Calculated results with some random noise added

| Formula | Space group | System | Functional | Binding energy (positive if they attract) (Fermi level at mid-gap) [eV] |
|---|---|---|---|---|
| α-Al2O3 | R-3c | silicon atom occupying an aluminum lattice site complexed with a zinc atom occupying an aluminum lattice site (SiAl–ZnAl) | approximate HSE06 hybrid DFT | 0.79 |